ML-r2SCAN meta-GGA gives the (011̄5) Pd₅Ge surface [R32] a surface formation energy of 1.43 J/m². ML-r2SCAN+rVV10 predicts that the (011̄) Li₁₀Mg₂ZnCdAs₆ surface [P1̄] has a surface formation energy of 0.63 J/m².